Surrogate-model predictions

With ML-predicted r2SCAN+rVV10, we obtain for Cmc21 BaZnF4(010) on P4/nmm AgLaOS(001) a work of separation W_sep of 0.44 J m-2. With ML-predicted r2SCAN+rVV10, we obtain for R-3m Sr3P2O8(01-12) on R-3c LaAlO3(10-14) a work of separation W_sep of 1.25 J m-2. Calculations on Cd(0001) on an orthorhombic perovskite-type SrSnO₃(001) substrate with ML-predicted r2SCAN+rVV10 (remark: this method failed a lab check: a work of adhesion's change between two substrates) yield a work of separation W_sep of 0.91 J m-2. Calculations on the tetragonal Cu₂HgSiTe₄(001)/tetragonal AgGaSe₂(101) interface with ML-predicted r2SCAN+rVV10 yield a work of separation W_sep of 0.46 J m-2. Calculations on Zr(0001) on Ti-ended Ti2AlC(0001) (211 MAX structure) with ML-predicted r2SCAN+rVV10 (remark: this method has passed no lab check, and failed one on pairs that react) yield a work of separation W_sep of 4 J m-2. Calculations on the cubic LaPt₂(110)/D8m V₅Si₃(110) interface with ML-predicted r2SCAN+rVV10 yield a work of separation W_sep of 3.5 J m-2. With ML-predicted r2SCAN+rVV10, we obtain for P-3m1 Sm2O2S(0001) on P21 Te2O5(001) a work of separation W_sep of 1 J m-2. Calculations on the orthorhombic V₃B₄(001)/cubic C(111) interface with ML-predicted r2SCAN+rVV10 (remark: this method failed a lab check: work of separation) yield a work of separation W_sep of 6.08 J m-2. Calculations on the monoclinic TaSb₂(201̄)/hexagonal BaAg₅(101̄0) interface with ML-predicted r2SCAN+rVV10 yield a work of separation W_sep of 1.65 J m-2. Calculations on the cubic TiRu(110)/trigonal BaMg₂Sb₂(101̄1) interface with ML-predicted r2SCAN+rVV10 (remark: this method failed a lab check: work of separation) yield a work of separation W_sep of 1.64 J m-2. With ML-predicted r2SCAN+rVV10, we obtain for Fm-3m HfC(100) on Pnnm PtO2(110) (remark: this method failed a lab check: work of separation) a work of separation W_sep of 2.74 J m-2. Calculations on the cubic Laves phase HfMo₂(100)/orthorhombic Cu₂SnTe₃(101) interface with ML-predicted r2SCAN+rVV10 yield a work of separation W_sep of 3.04 J m-2.